# ML estimates

[ML-r²SCAN+U] ScTlF6 (R-3, no. 148): conduction-band effective mass = 0.88 m_e
[ML-r2SCAN] MoN2 (P-6m2, no. 187), at 300 kelvin: phonon thermal conductivity of the isotopically pure crystal = 217 W/m·K
[ML-HSE06] PbOsF6 (P-1, no. 2), V_{F} center (remark: further charges may be stable): charge-state transition level (+/0) referenced to the VBM = 1.06 eV
[ML-r2SCAN] amorphous SiO2/HfO2 with a mixed-oxide dipole layer (75% V, 25% Ho) (remark: a learned potential made the glass; this method failed a lab check; the HfO2 is largely crystalline): ΔVT = -0.195 V